{"compound": "BiCsTeS", "space_group": "P2_1/c", "method": "ML-r2SCAN+rVV10", "effective mass of electrons [m₀]": 0.35}